crystal	symmetry	system	method	remark	result
LaMgCuP2	P3m1	Cu vacancy	ML-r2SCAN with HSE06 band edges	further charges may be stable	ε(0/−) − Ev 0.0 eV
Al2CaSi2O8	C2/c	-	ML-r²SCAN	-	εs 7
Zr8TaReB4W	Immm	-	ML-r²SCAN	-	bulk modulus 166 GPa
Y3CuN	Pm-3m	(211) surface	ML-r²SCAN	-	work function 2.8 eV
AlCo2Ge	Fm-3m	(110) face	ML-BEEF-vdW, on RPBE's structures	-	O adsorption energy (BEEF-vdW) -0.5 eV
non-crystalline aluminum calcium boron oxide (Al0.55Ca0.24B0.21O1.38)	-	-	ML-r2SCAN with HSE06's shift	a learned potential made the glass; this method failed a lab check	estimated Eg (Tauc) 5.9 eV
Ag3Pd2Ra3	Cmcm	-	ML-GGA-PBEsol	-	ΔEf -0.3 eV atom⁻¹
NiSiO3	R-3	-	ML-r2SCAN+U	-	ΔEf -2.3 eV atom⁻¹
crystalline Zr3PtN4 on a-Al2O3	-	-	ML-r²SCAN	a learned potential made the glass; this method failed a lab check	EWF 4.1 eV
BaLa on a-SiO2	-	-	ML-r²SCAN	a learned potential made the glass	W_sep (unrelaxed) 2.8 J/m2
Rh6Ti3Zr	P21/m	(101) face	ML-GGA-PBEsol	-	work function 4.3 eV
Zn0.5Cd0.5S/Si0.40625Ge0.59375 interface, strained to Si0.75Ge0.25 (001)	-	-	ML-HSE06 + SOC	this method failed a lab check	conduction band offset (Si0.40625Ge0.59375 relative to Zn0.5Cd0.5S) 0.2 eV
AlAg2La2	C2/c	Al–Ag exchange defect, charge: 0	ML-r²SCAN	-	E_f (close antisite pair) 0.3 eV
Sn3Cu4Cd4Be4Ge3	Cmcm	-	ML-r2SCAN+rVV10	-	bulk modulus 84 GPa
non-crystalline ITZO (In:Zn:Sn = 55:35:10)	-	-	ML-r2SCAN+rVV10	a learned potential made the glass	density 6.5 g/cm^3
Hf3Ge3B2O15	Cmcm	-	ML-r²SCAN	-	εs 12